# Values estimated by a neural network for materials that may not exist

At the ML-DFT (r2SCAN) level, Hf5Cu2Te (I4/mcm) shows a bulk elastic modulus of 124 GPa.
According to ML-DFT (r2SCAN), orthorhombic ordered Mg₀.₄Cd₀.₆Se (Cmc2₁) has a bulk elastic modulus of 50.3 GPa.
According to ML-PBEsol+SOC, cubic Ga₃Ta (Pm3̄m) has a ρ(300 K) of 23.4 μΩ·cm.
At the ML-r²SCAN+rVV10 level, amorphous Al67K20Si9Sr4 oxide (remark: a learned potential made the glass) shows a modulus of elasticity in tension of 78 GPa.